A fitted model's guesses for possibly hypothetical materials (not first-principles results)

Task: estimate the ML-DFT-r2SCAN result for Cs₃PtO₆ (P6₃/mcm, #193).
Answer: r2SCAN band gap without spin-orbit coupling 0.3 eV